Estimated by a model fitted to DFT

crystal  theory  remark  work of separation W_sep [J/m^2]
tetragonal MoO2(001) on a Mo2C(111) substrate  ML-r2SCAN+rVV10  -  3.12
Cu(111) on a Li2Se(110) substrate  ML-r2SCAN+rVV10  this method failed a lab check: work of separation  0.96
Ti(0001) on top of Li2SiO3(100)  ML-r2SCAN+rVV10  this method failed a lab check: a work of adhesion's change between two substrates  1
NdGaO3(100) on a hexagonal GaN(11-20) substrate  ML-r2SCAN+rVV10  -  1.99